Surrogate-model predictions for possibly hypothetical materials (not first-principles results):

ML-HSE06 + SOC run on MgSe0.0625Te0.9375/Hg0.125Cd0.875Te on Cd0.375Mg0.625Te(110) (remark: this method failed a lab check) finished: conduction band lineup (Hg0.125Cd0.875Te measured from MgSe0.0625Te0.9375) = -1.01 eV
ML-r2SCAN run on In2NiRh4P3 (space group P-4m2) finished: B_0 = 172 GPa
ML-HSE06 + SOC run on interface of Si1−xGex (x = 0.09375) with Si1−xGex (x = 0.6875), strained to Si (110) (remark: this method failed a lab check) finished: valence band lineup (Si0.90625Ge0.09375 measured from Si0.3125Ge0.6875) = -0.64 eV
ML-r2SCAN run on Fe7Al12 (space group P-1), neutral missing aluminum atom, Al-rich conditions finished: formation energy E_f = 1.63 eV
ML-r²SCAN+rVV10 run on HfZr3Np2Be2Cd4Te6 (space group P-3m1) finished: plasma energy = 2.27 eV
ML-HSE06 run on Sr2IGaO3S (space group P4/nmm), iodine-site magnesium (remark: further charges may be stable) finished: trap level E_t − E_v (1+/0) = 1.85 eV
ML-r²SCAN+D3 run on S68Si16Ge16 glass (remark: a learned potential made the glass) finished: estimated bandgap without tail states = 2.59 eV
an ML model of a dielectric-dependent hybrid + SOC run on β-In0.25Ga1.75O3/β-Al0.75In0.5Ga0.75O3 on β-In0.25Ga1.75O3(001) (remark: this method failed a lab check) finished: conduction band lineup (β-Al0.75In0.5Ga0.75O3 measured from β-In0.25Ga1.75O3) = 0.25 eV
ML-r2SCAN run on Si0.78Sr0.22O1.53N0.17 glass (remark: a learned potential made the glass) finished: per-atom formation energy = -2.79 eV atom⁻¹
ML-r2SCAN run on MgInAlS4 (space group I-4) (remark: without LO-TO splitting) finished: ω_max(Γ) = 439 1/cm
ML-r²SCAN+rVV10 run on Nb3TeIBr3Cl3 (space group P-1) finished: E_f = -1.19 eV atom⁻¹
ML-r²SCAN+U run on Ni(PF6)2 (space group P-1) (remark: without LO-TO splitting) finished: ω_max(Γ) = 938 1/cm